Estimated by a model fitted to DFT

surrogate r2SCAN gives La migration by the vacancy mechanism in YOF [R-3m] (rhombohedral, on Y's site, paired with a vacancy of Y, charge -3) a hopping barrier for long-range diffusion of 3.12 eV.
ML-estimated r2SCAN predicts that interstitial Mn in the +1 charge state in SiC (4H) has a long-range migration barrier of 3.37 eV.
ML-estimated r2SCAN gives I_O bound to a nearest-neighbour O vacancy with charge +1 in HfO2 [P21/c] (monoclinic) a kinetic barrier to long-range diffusion of 3.21 eV.
surrogate r2SCAN gives the As_Zr–V_Zr complex in charge state -3 in monoclinic ZrO2 a migration enthalpy of 3.41 eV.
estimated r2SCAN predicts that mobile interstitial Ge, q = +2 in WSe2 [P63/mmc] (bulk 2H) has a migration barrier of 1.4 eV.
ML-r2SCAN predicts that C_O–V_O pair [0] in GeO2 (α-quartz) has a migration enthalpy of 3.02 eV.
ML-estimated r2SCAN predicts that Sn-site Cd with an adjacent Sn vacancy carrying total charge -6 in SnO2 (rutile) has a hopping barrier for long-range diffusion of 2.14 eV.
surrogate r2SCAN gives Re_In with a neighbouring V_In carrying total charge +1 in bixbyite In2O3 a hopping barrier for long-range diffusion of 3.33 eV.
ML-predicted r2SCAN predicts that interstitial Ta [+1] in La2O3 (hexagonal) has a long-range migration barrier of 1.31 eV.
estimated r2SCAN gives C_int, q = +2 in bixbyite Sc2O3 a diffusion barrier of 1.87 eV.
surrogate r2SCAN gives mobile interstitial P carrying total charge +1 in α-Al2O3 an energy barrier for diffusion (excluding formation) of 1.94 eV.
ML-estimated r2SCAN predicts that O migration by the vacancy mechanism in NiSi2 [Fm-3m] (fluorite-type, on Ni's site, paired with a vacancy of Ni) has an activation energy for migration of 3.02 eV.
surrogate HSE06 predicts that O migration by the interstitial mechanism in AlAs [F-43m] (zinc-blende, charge 0) has a migration enthalpy of 2.34 eV.
ML-HSE06 gives the As_Y–V_Y complex, q = -1 in Y2O3 (bixbyite) a hopping barrier for long-range diffusion of 2.76 eV.
ML-estimated HSE06 predicts that interstitial Pd [+2] in BeO [P63mc] (wurtzite) has a hopping barrier for long-range diffusion of 1.54 eV.
ML-r2SCAN gives Li on the Si site paired with a Si vacancy with charge +1 in Si (diamond-cubic) a migration barrier of 1.46 eV.